Machine-learning estimates, not calculations

LiTaO3 (R3c), Hf migration by the interstitial mechanism, rhombohedral, charge +4
functional: estimated r2SCAN
activation energy for migration: 3.36 eV

ZrO2, diffusing Zn interstitials in the 0 charge state, tetragonal
functional: ML-r2SCAN
migration barrier: 1.33 eV